Rough figures, taken from calculations and perturbed at random

approximate HSE06 predicts that B$_{\mathrm{Si}}$–P$_{\mathrm{Si}}$ in beta-Si$_{3}$N$_{4}$ (P6$_{3}$/m) has a binding energy ((B$_{\mathrm{Si}}$–P$_{\mathrm{Si}}$)$^{+}$ from B$_{\mathrm{Si}}^{0}$ + P$_{\mathrm{Si}}^{+}$, > 0 is attractive) of 0.52 eV. approximate HSE06 predicts that Ca$_{\mathrm{La}}$–Hf$_{\mathrm{Al}}$ in rhombohedral LaAlO$_{3}$ (R$\bar{3}$c) has a (+/0) level relative to the valence band maximum of -0.08 eV. approximate HSE06 gives La$_{\mathrm{Zr}}$–H$_{\mathrm{i}}$ in monoclinic ordered Hf$_{0.5}$Zr$_{0.5}$O$_{2}$ (Pc) (ordered alloy structure) a (0/2−) level relative to the valence band maximum of 3.92 eV. approximate HSE06 gives C$_{\mathrm{Ge}}$–Li$_{\mathrm{i}}$ in Ge-I a binding energy (neutral defects, > 0 is attractive) of -0.26 eV.